Calculated results with some random noise added

- w-AlN, nearest-neighbor pair of a zinc atom occupying an aluminum site and substitutional oxygen on the nitrogen sublattice: approximate HSE06 binding energy (positive if they attract) (between neutral defects) 4.97 eV
- bixbyite Y2O3, Al_Y substitution paired with F in place of one O atom: approximate HSE06 binding energy (positive if they attract) (Al_Y(0) + F_O(-1) → Al_Y–F_O(-1)) 0.79 eV
- rock-salt MgO, nearest-neighbor pair of Ti substituting for Mg and Sc in place of one Mg atom: approximate HSE06 binding energy (positive if they attract) (between neutral defects) 1.55 eV
- cubic GaP, cadmium in place of one gallium atom next to oxygen substituting for phosphorus: approximate HSE06 stabilization energy of the pair in Cd_Ga(-1) + O_P(+1) → Cd_Ga–O_P(0) 1.47 eV
- 4H-SiC in P63mc, single P atom replacing C as a nearest neighbour of the Si vacancy: approximate HSE06 (remark: P_C–v_Si(-1) can rearrange into a lower defect; P_C–v_Si can rearrange into a lower defect; v_Si can rearrange into a lower defect) binding energy (positive if they attract) (P_C(+1) + v_Si(-2) → P_C–v_Si(-1)) 4.04 eV
- bixbyite Sc2O3, substitutional Zr on the Sc sublattice next to a missing Sc atom: approximate HSE06 binding energy of the pair in charge state -2 0.82 eV
- bixbyite In2O3, single W atom replacing In next to a single Al atom replacing In: approximate HSE06 binding energy (positive if they attract) (Fermi level at the host's own trapped hole's level) -0.08 eV
- α-Ge, Sn occupying one Ge site paired with a single H interstitial at nearest-neighbour distance: approximate HSE06 binding energy (positive if they attract) (Sn_Ge(0) + H_i(+1) → Sn_Ge–H_i(+1)) -0.32 eV
- monoclinic HfO2, substitutional Zr on the Hf site adjacent to the C-on-O substitution: approximate HSE06 complex binding energy, C_O(+4) + Zr_Hf(0) → C_O–Zr_Hf(+4) 0.01 eV
- zircon-type HfSiO4, B_Si-N_O complex: approximate HSE06 association energy for B_Si(-1) + N_O(0) → B_Si–N_O(-1) 0.07 eV
- SiGe, ordered as zinc blende (the real alloy is random), first-neighbour pair formed by an empty Ge lattice site and the P-on-Si substitution: approximate HSE06 (remark: P_Si–v_Ge(-1) can rearrange into a lower defect; P_Si(+1) can rearrange into a lower defect; v_Ge(-1) can rearrange into a lower defect) Fermi-level-dependent binding energy at mid-gap 1.18 eV
- wurtzite BeO, vacant O site in the first coordination shell of the F-on-O substitution: approximate HSE06 energy gain upon F_O(-1) + v_O(0) → F_O–v_O(-1) 1.24 eV